Output of a DFT surrogate for real and hypothetical materials

Formula	Space group	Case	Method	Remark	Result
aluminum(111) deposited on N-terminated ε-Fe2N-type ditantalum nitride (112̄1)	-	-	ML-r2SCAN+rVV10	this method failed a lab check	ideal work of separation (W_sep) 2.20 J/m^2
HoOBr	R3̄m	-	ML-HSE06	4f levels left out	estimated E_gap 4.99 eV
BeAl4S7	Cc	-	ML-r2SCAN	-	effective mass of electrons 0.52 m₀
CaZn₄O₈	R3̄m	single Ca ↔ Zn site swap, charge: 0	ML-r2SCAN+U	-	close anti-site pair energy 1.12 eV
Rb₂SrNb₂O₇	I4/mmm	(101) surface plane	ML-r2SCAN	-	VBM depth below vacuum 4.48 eV
Fr3RhF6	Fm-3m	-	ML-r2SCAN	-	E_form -2.57 eV/atom
CaLa₃Y₁₈Al₁₂Co	P1	-	ML-r2SCAN	-	estimated E_gap 0.00 eV
Y₃Pb(AsO₄)₄	P1̄	-	ML-r2SCAN	-	E_form -2.25 eV/atom
amorphous Te₈₅Si₁₅	-	-	an ML model of a learned potential	-	ρ 5.14 g/cc
AcSe	Fm3̄m	-	ML-PBEsol	-	modulus of rigidity 28.8 GPa
Sc3AsN	Cmcm	neutral Sc vacancy, Sc-rich	ML-r2SCAN	-	ΔEf 2.38 eV
amorphous H₃₆Cu₃₄N₃₀ (ρ = 2.561 g/cm³)	-	-	ML-r2SCAN+rVV10	a learned potential made the glass	Young's modulus (Y) 147 GPa
AlₓGa₁₋ₓSb (x = 0.875)–indium phosphide heterointerface (substrate: InAs(001))	-	-	ML-HSE06 + SOC	this method failed a lab check	valence band offset (Al₀.₈₇₅Ga₀.₁₂₅Sb relative to InP) 0.55 eV
RbMoBr₃Cl₃	Cm	-	ML-r2SCAN+U+rVV10	-	estimated E_gap 0.64 eV
Ca₂CuAu₃	Fmmm	-	ML-r2SCAN	-	E_form -0.63 eV/atom
Pb₅ZrTi₄O₁₅	Cmm2	aluminum replacing zirconium (AlZr)	ML-r2SCAN with HSE06 band edges	further charges may be stable	(0/1-) charge transition level above the VBM 0.16 eV
WO₂Cl₂	Pmc2₁	sulfur replacing chlorine (SCl)	ML-DD-RSH-CAM	further charges may be stable	(0/1-) charge transition level above the VBM 3.39 eV
MgSn(BO3)2	R-3	N on O's site	ML-r2SCAN with HSE06 band edges	further charges may be stable	(0/1-) charge transition level above the VBM 3.33 eV
Mg₁₉GeSe₆S₁₄	I4/m	evaluated at temperature T = 300 K	ML-r2SCAN+rVV10	-	lattice thermal conductivity without isotope scattering 4.1 W/(m K)
nickel monoaluminide (110) deposited on silica(111) (α-cristobalite type)	-	-	ML-r2SCAN+rVV10	this method failed a lab check	ideal work of separation (W_sep) 0.66 J/m^2
Cu₄Te₅O₁₂Cl₄	P4/n	tellurium antisite on the chlorine site (TeCl)	ML-r2SCAN with HSE06 band edges	further charges may be stable	(0/1-) charge transition level above the VBM 2.04 eV
LiVO₂(BrO₃)₂	P2₁/c	-	ML-HSE06	-	estimated E_gap 3.94 eV
Sc5In2Te2	Cmce	In and Te on each other's sites, charge: 0	ML-r2SCAN	-	close anti-site pair energy 0.84 eV
Ag₃Si on top of a-ZrO₂	-	-	ML-r2SCAN	a learned potential made the glass	work of separation W_sep without relaxation 0.88 J/m^2